Surrogate-model predictions

When the Ag_C-H_i complex in 4H-SiC is calculated with ML-predicted HSE06 (remark: shallow levels aren't counted), the 0/-1 transition level relative to the CBM (downward) is 1.22 eV. When Ag on Si's site next to interstitial Na in alpha-quartz SiO2 in P3221 is calculated with ML-HSE06 (remark: shallow levels aren't counted), the ε(+1/0) measured down from the conduction band edge is 7.01 eV. When an interstitial O atom paired with the Sc_Ca substitutional defect at nearest-neighbour distance in fluorite CaF2 is calculated with ML-HSE06 (remark: shallow levels aren't counted), the 0/-1 level below the conduction band minimum is 5.35 eV.